Estimates for ideal, clean interfaces

Calculations on cubic V<sub>3</sub>Sb(110) on a cubic Y<sub>2</sub>Ti<sub>2</sub>O<sub>7</sub>(110) substrate with ML-predicted r2SCAN+rVV10 (remark: this method failed a lab check: work of separation) yield an ideal work of separation of 2.25 J/m2.
Calculations on tetragonal ThOS(001) on a tetragonal ZnGeAs<sub>2</sub>(100) substrate with ML-predicted r2SCAN+rVV10 yield an ideal work of separation of 0.76 J/m2.